Surrogate-model predictions

| crystal | functional | remark | work of separation [J/m²] |
|---|---|---|---|
| Im-3m Na(110) on Pnma IrGe(001) | ML-predicted r2SCAN+rVV10 | - | 1.69 |
| hexagonal vanadium aluminum carbide (0001)/orthorhombic platinum tetrafluoride (100) interface | ML-predicted r2SCAN+rVV10 | this method failed a lab check: work of separation | 5.06 |
| tetragonal iron platinum (001)/tetragonal zinc indium telluride (100) interface | ML-predicted r2SCAN+rVV10 | this method failed a lab check: work of separation | 1.55 |
| orthorhombic potassium peroxide (111)/cubic calcium fluoride (111) interface | ML-predicted r2SCAN+rVV10 | - | 0.25 |
| Fm-3m Rh2P(110) on P-3m1 CaI2(0001) | ML-predicted r2SCAN+rVV10 | this method failed a lab check: work of separation | 0.45 |
| cubic silver(110)/rhombohedral Ba3Nb2O8(01-12) interface | ML-predicted r2SCAN+rVV10 | this method failed a lab check: work of separation | 0.59 |
| Fd-3m LaRu2(111) on F-43m GaN(111)A | ML-predicted r2SCAN+rVV10 | this method failed a lab check: work of separation | 3.24 |
| Pm-3m NdB6(111) on P63/mmc WSe2(0001) | ML-predicted r2SCAN+rVV10 | this method failed a lab check: work of separation | 0.46 |
| monoclinic Ta2Te3(20-1)/orthorhombic Nb2B3(010) interface | ML-predicted r2SCAN+rVV10 | - | 1.6 |
| hexagonal beryllium(0001)/titanium disilicide (111) [Fddd] interface | ML-predicted r2SCAN+rVV10 | - | 1.95 |
| tetragonal tin(IV) fluoride (001)/orthorhombic Sr3As4(110) interface | ML-predicted r2SCAN+rVV10 | - | 1.1 |
| P42/mnm V8N(100) on Fm-3m HoAs(100) | ML-predicted r2SCAN+rVV10 | - | 2.87 |
| Fd-3m HfMo2(110) on Fd-3m PrPt2(110) | ML-predicted r2SCAN+rVV10 | - | 4.67 |
| tetragonal zirconia(001)/hexagonal copper(I) iodide (11-20) interface | ML-predicted r2SCAN+rVV10 | - | 0.37 |
| cubic neodymium antimonide (100)/cubic TbMg(111) interface | ML-predicted r2SCAN+rVV10 | - | 1.3 |
| cubic LaPd3(111)/cubic gold(100) interface | ML-predicted r2SCAN+rVV10 | - | 2.68 |
| hexagonal ZrNi3(10-10)/cubic yttrium dodecaboride (100) interface | ML-predicted r2SCAN+rVV10 | - | 4.51 |
| cubic gold(100)/cubic Ti3AlC(110) interface | ML-predicted r2SCAN+rVV10 | - | 4.35 |
| F-43m BeSe(110) on Cmc21 Rb2S3(100) | ML-predicted r2SCAN+rVV10 | - | 0.64 |
| P63/mmc RhTe(10-11) on I41/amd Mo2N(101) | ML-predicted r2SCAN+rVV10 | - | 3.76 |
| orthorhombic Ir2Si(010)/orthorhombic antimony trisulfide (101) interface | ML-predicted r2SCAN+rVV10 | this method failed a lab check: work of separation | 1.63 |
| hexagonal Pt2Ge(10-10)/cubic potassium(110) interface | ML-predicted r2SCAN+rVV10 | - | 1.39 |
| hexagonal titanium(0001)/hexagonal dysprosium(10-10) interface | ML-predicted r2SCAN+rVV10 | - | 2.82 |
| Ti-ended titanium silicon carbide (0001) (312 MAX type) with an iridium(001) overlayer | ML-predicted r2SCAN+rVV10 | this method has passed no lab check, and failed one on pairs that react | 6.81 |
| cubic ScNi2(100)/tetragonal tin dioxide (100) interface | ML-predicted r2SCAN+rVV10 | this method failed a lab check: work of separation | 3.91 |
| Ga(010) on Mo2N(101) (anti-anatase structure) | ML-predicted r2SCAN+rVV10 | this method has passed no lab check, and failed one on pairs that react | 2.7 |
| Fm-3m ThN(100) on I4/m Ta4N5(100) | ML-predicted r2SCAN+rVV10 | - | 2.9 |
| cubic zinc rhodium oxide (110)/cubic cesium bromide (110) interface | ML-predicted r2SCAN+rVV10 | - | 1.12 |
| cubic radium(100)/tetragonal Hf3Ge(110) interface | ML-predicted r2SCAN+rVV10 | - | 1.44 |
| hexagonal Zr5Si3(10-10)/hexagonal ruthenium(0001) interface | ML-predicted r2SCAN+rVV10 | - | 4.84 |
| cubic tantalum nitride (100)/tetragonal zirconium silicon sulfide (001) interface | ML-predicted r2SCAN+rVV10 | - | 1.53 |